A fitted model's guesses (not simulated directly)

Compound; Symmetry; Theory; Room-temperature resistivity [μΩ-cm]
Ti3CAs2; C2/m; ML-DFT (r2SCAN); 41.2
Ba3Sr2Cd5Ir2Pd3; P1, #1; ML-DFT (r2SCAN); 52
Sr5Ga3C4; P-62c; ML-DFT (r2SCAN); 68
SrYPt2P2; P-3m1; ML-DFT (r2SCAN); 22.0
Ca3GeO; Pm-3m, #221; ML-DFT (r2SCAN); 40.4
SrIn3; Pm-3m, #221; ML-DFT (r2SCAN); 20.9
Si8ON7; Fm-3m, #225; ML-DFT (r2SCAN); 27.2
SrTiNi; I-43m, #217; ML-DFT (r2SCAN); 65